Machine-learning estimates, not calculations

{"formula": "polar orthorhombic HfO2", "case": "F on O's site next to interstitial Li", "xc": "surrogate HSE06", "binding energy at E_F = the conduction band's bottom [eV]": 1.03}
{"formula": "alpha-GaN", "case": "Sb occupying one Ga site next to a single Be interstitial", "xc": "ML-predicted HSE06", "binding energy, neutral complex from neutral partners [eV]": -0.16}
{"formula": "theta-Al2O3", "sg": "C2/m", "case": "Cl substituting for O as a nearest neighbour of the Nb_Al substitutional defect", "xc": "estimated HSE06", "association energy for Cl_O(+1) + Nb_Al(+2) → Cl_O–Nb_Al(+3) [eV]": -1}
{"formula": "β-Ga2O3", "sg": "C2/m", "case": "nearest-neighbor pair of interstitial fluorine and tellurium substituting for oxygen", "xc": "ML-predicted HSE06", "binding energy (positive if they attract) (Te_O(0) + F_i(-1) → Te_O–F_i(-1)) [eV]": 0.53}
{"formula": "4H-SiC", "sg": "P63mc", "case": "nearest-neighbour configuration of a single Mn interstitial and Cl on the C sublattice", "xc": "ML-HSE06", "binding energy (attraction positive) for Cl_C(-1) + Mn_i(0) → Cl_C–Mn_i(-1) [eV]": 1.37}
{"formula": "monoclinic ZrO2", "case": "nearest-neighbour pair of Ba at a site normally held by Zr and Zn substituting for Zr", "xc": "ML-predicted HSE06", "association energy for Ba_Zr(-2) + Zn_Zr(-2) → Ba_Zr–Zn_Zr(-4) [eV]": -0.15}
{"formula": "wurtzite AlN", "case": "Li_i-N_i complex", "xc": "ML-HSE06", "association energy for Li_i(+1) + N_i(+1) → Li_i–N_i(+2) [eV]": -0.46}
{"formula": "diamond cubic Si", "sg": "Fd-3m", "case": "nearest-neighbor pair of interstitial silicon and silver replacing a silicon atom", "xc": "ML-estimated HSE06", "complex binding energy, Ag_Si(0) + Si_i(0) → Ag_Si–Si_i(0) [eV]": 3.09}